GaAlTe₃ (P-31m, no. 162); ML-r²SCAN+rVV10 shifted to the HSE06 gap; birefringence Δn at 589 nm: 0.57
Co₈O₁₆WP₂ (P2₁/c, no. 14); ML-r²SCAN+U shifted to the HSE06 gap; birefringence Δn at 589 nm: 0.044
AsSeS₅ (P1, no. 1); ML-r²SCAN+rVV10 shifted to the HSE06 gap; birefringence Δn at 589 nm: 0.55
AlSe₂ (P-1, no. 2); ML-r²SCAN+rVV10 shifted to the HSE06 gap; birefringence Δn at 589 nm: 0.50
CuScBaSe₃ (P-6m2, no. 187); ML-r²SCAN shifted to the HSE06 gap; birefringence Δn at 589 nm: 0.26
Sr₄Ba₂N₃Cl₃ (P-3m1, no. 164); ML-r²SCAN+rVV10 shifted to the HSE06 gap; birefringence Δn at 589 nm: 0.052
C₁₄H₁₈ClNO₃ (P2/m, no. 10); ML-r²SCAN+rVV10 shifted to the HSE06 gap; birefringence Δn at 589 nm: 0.28
Ga₂Sr₃P₄ (Pnnm, no. 58); ML-r²SCAN shifted to the HSE06 gap; birefringence Δn at 589 nm: 0.26